## film of tetragonal SrZnF₄(001) on 4H SiC(112̄0)
ML-r²SCAN+rVV10 results
remark: this method failed a lab check
work of separation: 2.5 J/m²

## Cmcm YSi(111) on Pbam Ca2SnO4(101)
ML-r²SCAN+rVV10 results
remark: this method failed a lab check
work of separation: 1.5 J/m²

## Fm-3m Rh(100) on C2/m TaSb2(20-1)
ML-r²SCAN+rVV10 results
remark: this method failed a lab check
work of separation: 3.6 J/m²

## film of orthorhombic SrSn(001) on monoclinic V₂Se₉(110)
ML-r²SCAN+rVV10 results
remark: this method failed a lab check
work of separation: 1.2 J/m²

## film of tetragonal WSi₂(101) on cubic SmRh(111)
ML-r²SCAN+rVV10 results
remark: this method failed a lab check
work of separation: 3.6 J/m²

## film of hexagonal ZnS(101̄0) on cubic FeSi(100)
ML-r²SCAN+rVV10 results
remark: this method failed a lab check
work of separation: 1.4 J/m²

## film of trigonal Cs₂PtC₂(101̄0) on trigonal HfSe₂(0001)
ML-r²SCAN+rVV10 results
remark: this method failed a lab check
work of separation: 0.4 J/m²

## film of cubic Au(100) on cubic FeSi(100), lattice match 3
ML-r²SCAN+rVV10 results
remark: this method failed a lab check
work of separation: 2.8 J/m²

## film of rhombohedral LaAlO₃(011̄2) on orthorhombic Na₂PtO₂(001)
ML-r²SCAN+rVV10 results
remark: this method failed a lab check
work of separation: 1.4 J/m²

## film of hexagonal V₂AlC(0001) on cubic InSb(110)
ML-r²SCAN+rVV10 results
remark: this method failed a lab check
work of separation: 2.6 J/m²

## film of tetragonal Mo₂N(001) on cubic Si(111), lattice match 2
ML-r²SCAN+rVV10 results
remark: this method failed a lab check
work of separation: 2.9 J/m²

## Fm-3m Cu(100) on Cmcm Sr2Ta2O7(010)
ML-r²SCAN+rVV10 results
remark: this method failed a lab check
work of separation: 0.8 J/m²